Q: What does ML-HSE06 give for orthorhombic Th2BC (space group Cmcm)?
A: The predicted electronic band gap is 0.00 eV.

Q: What does ML-GW (G0W0 from r2SCAN) give for monoclinic Nd2O2(SO4) (space group C2/c) (remark: 4f levels left out)?
A: The predicted electronic band gap is 7.97 eV.

Task: estimate the ML-HSE06 result for tetragonal Ca5Ga18O32 (space group P-42m).
Answer: predicted electronic band gap 4.39 eV

Task: estimate the ML-G0W0 with spin-orbit coupling result for SnReO4 (space group P-1).
Answer: predicted electronic band gap 1.52 eV

Q: What does ML-DD-r2SCANH with spin-orbit coupling give for rhombohedral NaInSeO (space group R3m)?
A: The predicted electronic band gap is 2.42 eV.

Task: estimate the ML-HSE06 result for La3Gd3In2O12 (space group R-3).
Answer: predicted electronic band gap 4.81 eV

Q: What does ML-HSE06 give for cubic TiRhAlGa (space group F-43m)?
A: The predicted electronic band gap is 0.00 eV.

Task: estimate the ML-HSE06 result for triclinic CuZnBrCl3 (space group P1).
Answer: predicted electronic band gap 2.48 eV

Task: estimate the ML-HSE06 result for Na2Y2Ti3O10 (space group I4/mmm).
Answer: predicted electronic band gap 3.65 eV

Q: What does ML-GW (G0W0 from r2SCAN) give for ThH2Se (space group Pmmn)?
A: The predicted electronic band gap is 2.73 eV.

Task: estimate the ML-HSE06 result for orthorhombic HfTi2O6 (space group Fddd).
Answer: predicted electronic band gap 4.35 eV

Q: What does ML-HSE06 give for monoclinic Na2ZrS3 (space group C2/m)?
A: The predicted electronic band gap is 2.74 eV.

Q: What does ML-HSE06 give for orthorhombic Ca7HfN6 (space group Ibam)?
A: The predicted electronic band gap is 2.21 eV.

Q: What does an ML model of an optimally tuned hybrid with spin-orbit coupling give for trigonal Ba3In2PuO9 (space group P-3m1)?
A: The predicted electronic band gap is 2.79 eV.

Task: estimate the ML-HSE06 result for orthorhombic KCaOH3Br2 (space group Pna21).
Answer: predicted electronic band gap 5.87 eV

Task: estimate the ML-HSE06 result for Ni3AlH (space group Pm-3m).
Answer: predicted electronic band gap 0.00 eV

Q: What does ML-HSE06 give for Pr3TiBi5 (space group P63/mcm) (remark: 4f levels left out)?
A: The predicted electronic band gap is 0.00 eV.

Task: estimate the ML-HSE06 result for monoclinic BiPaSe4 (space group P2/m).
Answer: predicted electronic band gap 1.86 eV

Q: What does ML-HSE06 give for cubic Te6ZnSi8 (space group Pa-3)?
A: The predicted electronic band gap is 1.03 eV.

Q: What does ML-HSE06 give for AgIn31P32 (space group I-4m2)?
A: The predicted electronic band gap is 0.07 eV.

Q: What does ML-HSE06 give for monoclinic Ca2TiReO6 (space group P21/m)?
A: The predicted electronic band gap is 1.76 eV.

Task: estimate the ML-GW (G0W0 from r2SCAN) result for orthorhombic Ca6SeS5 (space group C2221).
Answer: predicted electronic band gap 4.28 eV

Task: estimate the ML-HSE06 result for monoclinic Ca2InSbAs (space group P2/m).
Answer: predicted electronic band gap 0.00 eV

Task: estimate the ML-HSE06 result for orthorhombic ordered Mg4.5Zn1.5Ag2As3N (space group Pmm2).
Answer: predicted electronic band gap 0.00 eV

Q: What does ML-HSE06 give for hexagonal Na6MnSe4 (space group P63mc)?
A: The predicted electronic band gap is 2.60 eV.

Task: estimate the ML-HSE06 result for tetragonal CaHgTe2 (space group I4/mcm).
Answer: predicted electronic band gap 0.70 eV

Q: What does ML-HSE06 give for tetragonal Al2SeS2 (space group I41md)?
A: The predicted electronic band gap is 3.99 eV.

Q: What does ML-HSEsol give for tetragonal ScMn8Si7Sb16 (space group I-4)?
A: The predicted electronic band gap is 0.04 eV.

Task: estimate the ML-HSE06 result for orthorhombic CrTi4Sc4 (space group Pbam).
Answer: predicted electronic band gap 0.00 eV

Task: estimate the ML-DD-r2SCANH with spin-orbit coupling result for monoclinic ordered Si0.5Sn0.5F3 (space group Cc).
Answer: predicted electronic band gap 8.28 eV

Q: What does ML-DD-RSH-CAM with spin-orbit coupling give for tetragonal BiTaO4 (space group I41/amd)?
A: The predicted electronic band gap is 4.79 eV.

Task: estimate the ML-HSE06 result for monoclinic K3TaMn2O9 (space group C2).
Answer: predicted electronic band gap 2.48 eV